Estimates, from a fitted model

Table. ML-estimated highest optical phonon frequency [cm⁻¹].
As₂MnNa₄S₈: 430
Sn₂Tm₂Te₅: 140
MgO₀.₉₄N₀.₀₆: 520
NaVOF4: 980
KGe₃NbO₉: 990
Bi₁.₃₉Sb₀.₆₁Te₃: 150
BaCu₃Ge₄O₁₂: 870
CaPdTeO₆: 670
Cd₂SmAs: 160
Ba₃CaTi₄O₁₂: 720
CuSi: 380
NaSi₈: 500
Ce₃ErSn₅: 190
HgBr₁.₉₄Cl₀.₀₆: 250
BiFe₃(BO₃)₄: 1300
Al₅YO₉: 880
Sr₂As₂O₇: 930